Estimates, from a fitted model

# ML-estimated phonon thermal conductivity [W/m·K]; ML-estimated thermal conductivity λ [W/(cm K)]; ML-estimated highest phonon frequency [THz]
Fe₀.₈₂₈Zn₀.₀₉₂Na₂Se₄ is 0.99 0.0121 8.8
SrPrSe is 2.71 0.102 4.7
Cu0.2Na0.8InTe2 is 0.489 0.0064 6.2
LiCu3Sn2S6 is 3.43 0.0209 13
Sr₅As₃ is 1.30 0.0132 5.5
NiAs₃ is 6.3 0.162 8.7
Ba₃InSb₃ is 0.74 0.0077 4.9
K2PPd is 1.25 0.0166 11
OsAl₃ [P4₂/mnm, tetragonal] is 5.6 0.071 14
RbTm₂Ag₃Te₅ is 0.64 0.0061 5.0
InTaCo [F-43m, cubic] is 5.7 0.082 7.5
LuNi₀.₈Co₀.₂Sb is 3.81 0.0258 6.4
In₀.₆₄Sn₀.₃₆Te is 0.73 0.0059 3.9
NbSi₄Re is 14.7 0.395 13
Ca5Bi6In2 is 0.86 0.102 5.5
Bi5As3O3 is 1.26 0.0219 11
CoBi₃AlTe₇ is 0.77 0.0076 7.3
CuAs₂ is 2.28 0.127 8.0
Cu₀.₀₀₀₈Ag₀.₀₀₉₂Bi₂Te₃ is 1.02 0.0144 4.0
FeCoSb₆ is 3.76 0.0338 8.2
EuFe₂Mg₂ is 4.53 0.095 8.9
AlVGe₂ [Fm-3m, cubic] is 6.6 0.0488 11
KGdSe₂ is 2.60 0.0230 5.5
NbAl₀.₉₈Ge₀.₀₂Ru₂ is 6.9 0.084 9.8